Surrogate-model predictions

According to ML-r2SCAN+rVV10, I4/mcm Ta5Si3(110) on P-31m SrSb2O6(10-11) (remark: this method failed a lab check: work of separation) has a work of separation of 3.18 J/m2.
At the ML-r2SCAN+rVV10 level, the Zr(0001)/YH<sub>2</sub>(111) interface shows a work of separation of 2.16 J/m2.
At the ML-r2SCAN+rVV10 level, the Na(100)/FeNi<sub>3</sub>(100) interface shows a work of separation of 1.48 J/m2.
According to ML-r2SCAN+rVV10, I4/mcm Ta2B(101) on Cmcm NiB(010) has a work of separation of 4.35 J/m2.